{"formula": "Ba3Mg18Ag4Te2", "sg": "Pm-3m", "xc": "ML-r2SCAN", "bulk modulus [GPa]": 38.0}
{"formula": "SrV2O11Sb2", "sg": "P-1", "xc": "ML-HSE06", "predicted band gap [eV]": 4.00}
{"formula": "Be6Ge2SiO12", "sg": "P-1", "xc": "ML-r2SCAN, quasi-harmonic to first order", "mean linear thermal expansion at 300 K by r2SCAN [10⁻⁶/K]": 3.0}
{"formula": "(001) As4Al2S9 surface", "sg": "Cmc2_1", "xc": "ML-BEEF-vdW, on RPBE's structures", "adsorption energy of O by BEEF-vdW [eV]": 1.49}
{"formula": "non-crystalline Si39N39H22 (at.%, 2.210 g/cc)", "xc": "ML-r2SCAN+rVV10", "remark": "a learned potential made the glass", "Young's modulus [GPa]": 108}
{"formula": "InAs0.5P0.5/Hg0.3125Zn0.6875Se on In0.3125Al0.6875As(001)", "xc": "ML-HSE06 + SOC", "remark": "this method failed a lab check", "electron barrier from the first layer into the second [eV]": -0.07}
{"formula": "junction between β-Ga2O3 and β-(AlxGa1−x)2O3 (x = 0.75), coherently strained to (−201)-oriented β-Ga2O3", "xc": "an ML model of a dielectric-dependent hybrid + SOC", "remark": "this method failed a lab check", "hole barrier from the first layer into the second [eV]": 0.36}
{"formula": "(001) Sn7AlMn4Ge4 surface", "sg": "P-42m", "xc": "an ML model of the study of adsorption in HSE06+D4 (starting from r2SCAN's structures)", "adsorption energy of O by HSE06+D4 [eV]": 0.36}
{"formula": "Ti2Ag3NaSe6", "sg": "P31m", "case": "thulium-on-sodium substitution, in the growth that favours it most", "xc": "ML-r2SCAN with HSE06 band edges", "remark": "further charges may be stable", "formation energy with Fermi level in mid gap [eV]": 0.68}
{"formula": "Mo2BiTe3", "sg": "P-3m1", "xc": "ML-r2SCAN+rVV10", "predicted band gap [eV]": 0.00}
{"formula": "(11-22) ScZnLiN2 surface", "sg": "P3m1", "xc": "ML-r2SCAN", "ionization energy [eV]": 3.54}
{"formula": "Ca6Zn2Ni6Ag", "sg": "P42/mcm", "xc": "ML-r2SCAN", "formation energy [eV per atom]": -0.14}
{"formula": "Ca6SrBaSi4", "sg": "Pmc2_1", "case": "temperature: 300", "xc": "ML-r2SCAN", "mean lattice thermal conductivity with one isotope of each element at 300 K by the Boltzmann equation in r2SCAN [W/(m K)]": 1.26}
{"formula": "Ta3Sb–In2AsP (001) interface", "xc": "ML-r2SCAN with HSE06 band edges", "remark": "this method failed a lab check", "electron barrier [eV]": 0.05}
{"formula": "potassium fluoride (100) (Fm-3m)/copper(I) bromide (110) (F-43m)", "xc": "ML-r2SCAN+rVV10", "remark": "this method failed a lab check", "work of separation [J/m²]": 0.18}
{"formula": "AgCeKS3", "sg": "P4/mmm", "xc": "ML-r2SCAN", "static dielectric constant": 17.5}
{"formula": "TaO5As", "sg": "P4/n", "case": "arsenic vacancy", "xc": "ML-HSE06", "remark": "further charges may be stable", "transition level above valence band (+1/0) [eV]": 2.45}
{"formula": "non-crystalline Ge12Sb22Se66", "xc": "ML-r2SCAN", "remark": "a learned potential made the glass", "static dielectric constant": 15.9}
{"formula": "YbHg (111) (Pm-3m) on top of SrAs (10-10) (P-62m)", "xc": "ML-r2SCAN+rVV10 with HSE06 band edges", "remark": "this method failed a lab check", "electron barrier [eV]": -0.08}
{"formula": "Bi4Te5S", "sg": "R-3m", "xc": "ML-HSE06", "predicted band gap [eV]": 0.69}
{"formula": "junction between GaAs1−xSbx (x = 0.8125) and aluminum arsenide, coherently strained to (001)-oriented GaAs", "xc": "ML-HSE06 + SOC", "remark": "this method failed a lab check", "hole barrier from the first layer into the second [eV]": 1.60}
{"formula": "CsLiCd3O4", "sg": "Cm", "xc": "ML-r2SCAN", "electronic permittivity by r2SCAN": 4.49}
{"formula": "a-Be0.5Si0.5O1.09N0.27 deposited on Ga2AsSb", "xc": "ML-r2SCAN with hybrid band edges", "remark": "a learned potential made the glass; this method failed a lab check", "electron barrier [eV]": 3.72}
{"formula": "ML bismuth oxychloride on a titanium nitride (100) electrode", "xc": "ML-r2SCAN+rVV10 with HSE06 band edges", "remark": "this method failed a lab check", "electron barrier [eV]": -0.63}